ML-r2SCAN predicts that KScMo2O8 (P-3m1) has an electron effective mass m* of 1.53 m0. ML-r2SCAN gives GeIrGa$_{5}$ (P4/mmm) an E$_{f}$ of -0.12 eV per atom. ML-r2SCAN predicts that a neutral B-site vacancy (V$_{\mathrm{B}}$) in Ni$_{2}$B$_{3}$ (P$\bar{3}$m1) (B-rich) has a defect formation energy of -0.12 eV. ML-r2SCAN+U gives KNaFeO$_{2}$ (Cccm) (remark: without LO-TO splitting) a top zone-centre optical mode of 655 cm-1. ML-r2SCAN0 predicts that AgBa$_{2}$F$_{5}$ (Cmcm) (remark: without LO-TO splitting) has a top zone-centre optical mode of 380 cm-1. ML-r2SCAN+rVV10 with HSE06 band edges predicts that a W(110) coating on WO$_{3}$(010) has an n-SBH of -0.15 eV. ML-r2SCAN predicts that Mg$_{5}$Ga$_{3}$ (Cmmm) has a bulk modulus K of 50.1 GPa. ML-r2SCAN+rVV10 predicts that SrNd$_{3}$O$_{4}$Si$_{2}$Br (Amm2) has an E$_{f}$ of -2.68 eV per atom.